Calculated results with some random noise added

Calculations on a complex of N at a site normally held by O and Ag occupying one Zn site at nearest-neighbour separation in wurtzite ZnO with approximate HSE06 yield an energy released by the reaction Ag_Zn(-1) + N_O(0) → Ag_Zn–N_O(-1) of 1.49 eV.
Calculations on Mg on Ga's site next to Mg on Ga's site in 3C-GaP with approximate HSE06 yield a binding energy (positive if they attract) (Mg_Ga(-1) + Mg_Ga(-1) → Mg_Ga–Mg_Ga(-2)) of -0.06 eV.
Calculations on the Ta-on-Hf substitution paired with substitutional Zr on the Hf site at nearest-neighbour distance in monoclinic HfO2 (P21/c) with approximate HSE06 yield a binding energy (positive if they attract) (Ta_Hf(0) + Zr_Hf(0) → Ta_Hf–Zr_Hf(0)) of -0.26 eV.
With approximate HSE06, we obtain for Si substituting for As immediately neighbouring a single Be atom replacing Ga in zinc-blende GaAs an energy gain upon Be_Ga(-1) + Si_As(-1) → Be_Ga–Si_As(-2) of -0.63 eV.
With approximate HSE06, we obtain for a H atom at an interstitial site beside Si substituting for Al in α-Al2O3 a charge-neutral pair binding energy of 3.8 eV.
Calculations on As on Si's site next to As on Si's site in diamond cubic Si (Fd-3m) with approximate HSE06 yield a binding energy, neutral complex from neutral partners of 0.32 eV.
Calculations on a F atom occupying a S site beside F in place of one S atom in bulk 2H-MoS2 with approximate HSE06 (remark: F_S–F_S(+2) has its parts in two layers) yield a binding energy evaluated at the valence band's top of 0.28 eV.
Calculations on the first-neighbour pair formed by H at an interstitial site and a single H interstitial in Hf0.5Zr0.5O2 in hafnia's polar orthorhombic form, with Hf and Zr in alternate (001) planes with approximate HSE06 yield a binding energy (positive if they attract) (Fermi level at the host's own trapped hole's level) of -0.05 eV.